Learned estimates of DFT results:

- SrNi5B2 (space group Immm), (001) surface: ML-r2SCAN adsorption energy of H by r2SCAN -0.77 eV
- Pt₃Ga₂ (space group Cmcm, No. 63), (110) slab: an ML model of the study of adsorption in HSE06 (starting from r2SCAN's structures) adsorption energy of OH by HSE06 0.26 eV
- YbZn₈BPt₅Au (space group C2, No. 5), (100) slab: ML-r2SCAN adsorption energy of F by r2SCAN -1.72 eV
- Pt₂AgIn (space group P4/mmm, No. 123), (100) slab: ML-RPBE adsorption energy of N by RPBE 1.54 eV
- VOSe (space group P3m1, No. 156), (0001) slab: ML-RPBE adsorption energy of H by RPBE 0.00 eV
- MgHg₂Se₃ (space group Cc, No. 9), (010) slab: an ML model of the study of adsorption in HSE06 (starting from r2SCAN's structures) adsorption energy of S by HSE06 0.75 eV
- RbTbMnS₃ (space group Cmcm, No. 63), (010) slab: an ML model of the study of adsorption in HSE06 (starting from r2SCAN+rVV10's structures) adsorption energy of CO by HSE06 -0.12 eV
- Zr₄Mn (space group I4/m, No. 87), (110) slab: ML-RPBE adsorption energy of H by RPBE -0.87 eV
- G-phase Hf₆Co₁₆Si₇, (211) slab: ML-RPBE adsorption energy of O by RPBE -2.35 eV
- Ti₂TaN₃ (space group C2/m, No. 12), (13-1) slab: an ML model of the study of adsorption in HSE06+D4 (starting from r2SCAN's structures) adsorption energy of CO by HSE06+D4 -1.14 eV
- SrMoO4 (space group I41/a), (001) surface: an ML model of the study of adsorption in HSE06+D4 (starting from r2SCAN's structures) adsorption energy of H2O by HSE06+D4 -0.93 eV
- Ta₂PdIr (space group Fm-3m, No. 225), (110) slab: ML-r2SCAN adsorption energy of OH by r2SCAN -1.82 eV